Crystal; Space group; System; Functional; Result
Y3PbTe2; C2/c; neutral missing Te atom (V(Te)), Te-rich limit; ML-r²SCAN+rVV10; formation enthalpy 4.3 eV
K9Lu3As2P8; Ibam; -; ML-r²SCAN+rVV10; conduction-band effective mass 1.5 m_e